Estimated by a model fitted to DFT

crystal  symmetry  system  theory  E$_{b}$ (positive = bound) for E$_{F}$ = E$_{v}$ + E$_{g}$/2 [eV]
4H-SiC  P63mc  N on Si's site next to O on C's site  ML-DFT-HSE06  2.5